These calculated values have been blurred a little, so none is exact.

Entry for Ag migration by the interstitial mechanism in BeO (P63mc, wurtzite, charge 0, unpaired electrons: 1): approximate hybrid DFT (HSE06) Em in the (0 0 1) plane = 1.61 eV.
Evaluating the migration barrier for 3D diffusion for Ag hopping between interstitial positions in ordered In0.5Ga0.5As (P-4m2, ordered zinc-blende, 1+ charge state) with approximate hybrid DFT (HSE06) gives about 0.1 eV.
The predicted migration barrier for 3D diffusion for H hopping between interstitial positions in zirconium(IV) silicate (ZrSiO4) (I4_1/amd, zircon-type, 1- charge state), using approximate DFT (r2SCAN), is 0.27 eV.
For Br hopping between interstitial positions in tungsten(IV) selenide (WSe2) (P6_3/mmc, bulk 2H, 1- charge state) (remark: r2SCAN's barrier changed by -0.36 eV from the smaller supercell to the larger, so it may not be converged in the cell's size), approximate hybrid DFT (HSE06) gives the Em in the (0 0 1) plane as about 1.25 eV.
Result for He hopping between interstitial positions in tantalum(IV) carbide (TaC) (Fm-3m, rock-salt), approximate DFT (r2SCAN) level, migration barrier for 3D diffusion: 0.6 eV.
This section concerns Sn hopping between interstitial positions in yttrium(III) fluoride (YF3) (Pnma, orthorhombic, neutral charge state), whose migration barrier along [0 1 0] in approximate DFT (r2SCAN) is about 0.64 eV.
Evaluating the migration barrier for 3D diffusion for B hopping between interstitial positions in copper (Cu) (Fm-3m, fcc) with approximate DFT (r2SCAN) gives about 1.29 eV.
The migration barrier along [0 1 0] obtained with approximate hybrid DFT (HSE06) for Si hopping between interstitial positions in aluminum(III) oxide (Al2O3) (C2/m, θ-phase, 4+ charge state) (remark: In r2SCAN a form with the displaced host atom further from the guest, or the host further rearranged, lies up to 0.2 eV below the lowest compact form) is about 1.3 eV.
Method: approximate DFT (r2SCAN); property: Em in the (-1 0 2) plane; structure: Ca hopping between interstitial positions in hafnium(IV) oxide (HfO2) (P2_1/c, monoclinic, 2+ charge state); value: about 2.05 eV.
With exchange and correlation described by approximate DFT (r2SCAN), the migration barrier along [0 1 0] for Ar hopping between interstitial positions in gallium sesquioxide (Ga2O3) (C2/m, β-phase, neutral charge state) is about 0.46 eV.
What does approximate DFT (r2SCAN) give for the Em in the (0 0 1) plane of C migration by the interstitial mechanism in Co (P63/mmc, hcp)? about 1.1 eV.
For a system consisting of Hf hopping between interstitial positions in germanium(IV) oxide (GeO2) (P3_121, α-quartz, 2+ charge state) (remark: The program warned of excitonic_instability at the lowest form or on the highest hop, so an electronic state may not be the lowest; At the highest saddle the closed shell isn't the lowest electronic state), the approximate DFT (r2SCAN) migration barrier along [0 0 1] is about 2.21 eV.
Estimated migration barrier along [0 1 0] for Si hopping between interstitial positions in yttrium(III) fluoride (YF3) (Pnma, orthorhombic, 4+ charge state) (remark: 1 of the search's elastic bands or relaxations gave no result, which could hide a lower path) (approximate hybrid DFT (HSE06)): 1.8 eV.
For Cr hopping between interstitial positions in strontium titanium trioxide (SrTiO3) (I4/mcm, tetragonal, 2+ charge state, unpaired electrons: 4) (remark: The search reached its limit of time before it had tried every likely hop, so a lower path is likelier than usual; The lowest form's or the saddle's largest moves, in the smaller cell and then in HSE06, add up to over 0.8 Å, so HSE06's value is less sure), the migration barrier for 3D diffusion expected from approximate hybrid DFT (HSE06) is 2.4 eV.
The approximate DFT (r2SCAN) data give the Em in the (0 0 1) plane for Al migration by the vacancy mechanism in TaN (P-6m2, WC-type, on Ta's site, paired with a vacancy of Ta) (remark: 2 of the search's elastic bands or relaxations gave no result, which could hide a lower path) as 3.19 eV.
Our approximate DFT (r2SCAN) estimate of the migration barrier for 3D diffusion for Al hopping between interstitial positions in indium monophosphide (InP) (F-43m, zinc-blende, 3+ charge state) is 1.72 eV.
Note that the approximate hybrid DFT (HSE06) migration barrier for 3D diffusion for Hf hopping between interstitial positions in zinc monosulfide (ZnS) (F-43m, zinc-blende, 4+ charge state) (remark: In r2SCAN a form with the displaced host atom further from the guest, or the host further rearranged, lies up to 0.3 eV below the lowest compact form) is 0.7 eV.
If you need the migration barrier along [0 0 1] for Li hopping between interstitial positions in silicon(IV) oxide (SiO2) (P3_221, α-quartz, 1+ charge state), approximate hybrid DFT (HSE06) gives 0.03 eV.
